These calculated values have been blurred a little, so none is exact

2H-AlN, S_N-N_i complex / approximate HSE06 / location of ε(+1/0) above the valence band edge: 1.38 eV
α-quartz SiO2, C_O substitutional defect immediately neighbouring Hf on the Si sublattice / approximate HSE06 (remark: C_O–Hf_Si(-1) has rearranged away from the named sites) / ε(0/-1) above the valence band maximum: 3.89 eV
zinc-blende GaP, first-neighbour pair formed by a single S atom replacing P and one O atom in place of a host P atom / approximate HSE06 (remark: the host may rearrange around O_P–S_P(0)) / +2/0 charge-state transition energy above the VBM: 0.86 eV
polar orthorhombic HfO2, Sr occupying one Hf site with Mg occupying one Hf site as its nearest neighbour / approximate HSE06 (remark: the host may rearrange around Mg_Hf–Sr_Hf(-2)) / -2/-4 level, VBM-referenced: 2.01 eV
silicon, Ge_Si-C_i complex / approximate HSE06 / 0/-1 level, VBM-referenced: 1.44 eV
θ-Al2O3 [C2/m], missing aluminum atom beside silicon in place of one aluminum atom / approximate HSE06 (remark: the host may rearrange around Si_Al–v_Al(+2); the host may rearrange around Si_Al–v_Al(+1)) / +2/+1 charge-state transition energy above the VBM: 0.11 eV
zinc-blende AlAs, Be on Al's site next to Be on Al's site / approximate HSE06 / transition level above valence band (0/-1): 0.73 eV
monoclinic ZrO2 [P21/c], substitutional magnesium on the zirconium sublattice paired with titanium replacing a zirconium atom / approximate HSE06 / -2/-3 level relative to the VBM: 4.13 eV
InGaZnO4 [P2/m], In monovacancy adjacent to the W-on-In substitution, an ordered alloy / approximate HSE06 / transition level for +1/0 relative to the VBM: 1.02 eV
hafnon, HfSiO4, nearest-neighbor pair of a titanium atom occupying a hafnium site and aluminum on the silicon site / approximate HSE06 / transition level above valence band (-1/-2): 4.7 eV
HfZrO4 [Pc], nearest-neighbour configuration of one Y atom in place of a host Hf atom and a single N atom replacing O, an ordered alloy / approximate HSE06 / 0/-2 level relative to the VBM: 2.01 eV
rutile SnO2 [P42/mnm], substitutional Zn on the Sn sublattice beside an In atom occupying a Sn site / approximate HSE06 (remark: the host may rearrange around In_Sn–Zn_Sn(-1)) / transition level above valence band (-1/-2): 1.52 eV
alpha-BeO, F_O substitutional defect in the first coordination shell of F at a site normally held by O / approximate HSE06 (remark: F_O–F_O(-3) may not be converged) / ε(-2/-3) referenced to the valence band edge: 8.49 eV
2H-WS2 [P63/mmc], C replacing a S atom next to a S vacancy / approximate HSE06 / 0/-1 thermodynamic level (from VBM): 1.28 eV
fluorite CaF2, single Ca vacancy immediately neighbouring the O-on-F substitution / approximate HSE06 (remark: O_F–v_Ca(-3) may not be converged; O_F–v_Ca can rearrange into a lower defect) / transition level for -2/-3 relative to the VBM: 5.89 eV
zinc-blende InP, In vacancy beside Si substituting for In / approximate HSE06 (remark: Si_In–v_In can rearrange into a lower defect) / ε(0/-1) referenced to the valence band edge: 0.08 eV